Estimated by a model fitted to DFT

Crystal, Space group, System, Functional, Remark, Result
alpha-Al2O3, R-3c, single Li interstitial and Mg on the Al sublattice on neighbouring sites, ML-predicted HSE06, shallow levels aren't counted, (+2/+1) level measured from the valence band maximum 0.06 eV
zinc-blende CdTe, -, Hf on the Cd site paired with a Cd vacancy in the -1 charge state, ML-predicted r2SCAN, -, activation energy for migration 1.44 eV
zinc-blende InP, -, complex of a gallium atom occupying a phosphorus site and a vacant indium site, ML-HSE06, -, binding energy associated with Ga_P(+2) + v_In(0) → Ga_P–v_In(+2) 3.56 eV
monoclinic HfO2, P21/c, "complex of an extra, interstitial H atom and a Ni interstitial", ML-HSE06, -, binding energy with pair and constituents neutral 1.55 eV
β-Ga2O3, -, vacancy left by a missing Ga atom with O at an interstitial site as its nearest neighbour, estimated HSE06, -, binding energy (positive if they attract) (Fermi level at the host's own trapped hole's level) 1.7 eV
2H-MoS2, -, single W atom replacing Mo adjacent to a single In atom replacing Mo, estimated HSE06, shallow levels aren't counted, E_C − ε(-1/-2) 0.98 eV
wurtzite AlN, -, Mn on Al's site next to Ti on Al's site, estimated HSE06, shallow levels aren't counted, +2/+1 level below the conduction band minimum 4.86 eV
β-Si3N4, -, nearest-neighbour pair of one In atom in place of a host Si atom and a single Sn atom replacing Si, ML-estimated HSE06, -, pair binding energy (In_Si(-1) + Sn_Si(0) → In_Si–Sn_Si(-1)) -0.17 eV
CaF2, Fm-3m, "interstitial Zr with charge +4, fluorite-type", ML-estimated r2SCAN, -, hopping barrier for long-range diffusion 3.02 eV
HfZrO4, Pc, "Ga_Zr-Li_Hf pair, an ordered alloy", ML-estimated HSE06, shallow levels aren't counted, -2/-4 thermodynamic level (from VBM) 1.93 eV
4H-SiC, P63mc, one Ag atom in place of a host C atom immediately neighbouring B on the Si sublattice, surrogate HSE06, -, binding energy (positive if they attract) (Ag_C(+1) + B_Si(-1) → Ag_C–B_Si(0)) 2.4 eV
GaSb, -, "interstitial Hf [+4], zinc-blende", surrogate r2SCAN, -, migration energy 1.67 eV
rutile GeO2, -, C_i-Na_i pair, ML-HSE06, shallow levels aren't counted, thermodynamic charge transition level (0/-1) from the valence band 3.69 eV
ZnS, F-43m, "Mo on interstitial sites [+2], zinc-blende", ML-estimated r2SCAN, -, diffusion barrier 1.12 eV
zinc-blende AlAs, -, Na on Al's site next to interstitial N, surrogate HSE06, -, binding energy of the 0 complex 1.06 eV
α-quartz SiO2, -, substitutional Fe on the Si site paired with a single Mg atom replacing Si at nearest-neighbour distance, estimated HSE06, -, binding energy (positive if they attract) (between neutral defects) 1.96 eV
bulk 2H-WSe2, -, O on the Se site beside Ca substituting for W, ML-HSE06, shallow levels aren't counted, -2/-3 thermodynamic level (from VBM) 1.2 eV
Cu2O, Pn-3m, one As atom in place of a host Cu atom and N substituting for O side by side, estimated HSE06, -, binding energy (positive if they attract) (As_Cu(+1) + N_O(-1) → As_Cu–N_O(0)) 1.21 eV
orthorhombic Si2N2O, -, first-neighbour pair formed by an extra Cr atom between lattice sites and F substituting for N, surrogate HSE06, -, complex binding energy for total charge +3 -1.3 eV
baddeleyite (ZrO2), -, complex of Mg on the Zr site and S on the O site, ML-predicted HSE06, -, binding energy (positive if they attract) (between neutral defects) 3.1 eV
InGaZnO4, P2/m, "Cd_Zn-La_Zn pair, an ordered alloy", surrogate HSE06, -, "energy lowering upon pairing, Cd_Zn(0) + La_Zn(+1) → Cd_Zn–La_Zn(+1) 0.08 eV"
rock-salt MgO, -, Cl on O's site next to Ti on Mg's site, ML-predicted HSE06, shallow levels aren't counted, thermodynamic charge transition level (+3/+2) from the valence band 2.52 eV
cubic GaAs, -, carbon substituting for gallium next to lithium in place of one gallium atom, ML-estimated HSE06, -, pair binding energy (C_Ga(+1) + Li_Ga(-1) → C_Ga–Li_Ga(0)) 0.76 eV
diamond, -, O on C's site next to interstitial Cr, ML-predicted HSE06, -, stabilization energy of the pair in O_C(0) + Cr_i(+1) → O_C–Cr_i(+1) 3.92 eV
"hafnon, HfSiO4", -, V_O-V_Si complex, ML-estimated HSE06, shallow levels aren't counted, "-2/-3 level, VBM-referenced 5.49 eV"
rutile (TiO2), -, W-on-Ti substitution as a nearest neighbour of Si substituting for Ti, ML-estimated HSE06, -, "complex binding energy, Si_Ti(+1) + W_Ti(+2) → Si_Ti–W_Ti(+3) 0.06 eV"
hexagonal gallium nitride, -, complex formed by an oxygen interstitial and a vanadium interstitial, ML-predicted HSE06, -, binding energy (positive if they attract) (O_i(0) + vanadium_i(+2) → O_i–vanadium_i(+2)) 1.02 eV
2H-WS2, P63/mmc, single K interstitial as a nearest neighbour of N occupying one S site, ML-estimated HSE06, -, charge-neutral pair binding energy 2.04 eV
wurtzite ZnO, P63mc, I occupying one O site directly beside a single Li interstitial, estimated HSE06, -, binding energy (positive if they attract) (I_O(+1) + Li_i(+1) → I_O–Li_i(+2)) -0.27 eV
TiN, Fm-3m, "B_N–V_N complex, rock-salt", estimated r2SCAN, -, migration barrier 3.4 eV
A-type La2O3, -, Zr on the La site beside a Ti atom occupying a La site, ML-estimated HSE06, -, pair binding energy (Ti_La(-1) + Zr_La(+1) → Ti_La–Zr_La(0)) 0.35 eV
ZrN, Fm-3m, "P migration by the vacancy mechanism, rock-salt, on N's site, paired with a vacancy of N", ML-predicted r2SCAN, -, migration barrier 4.09 eV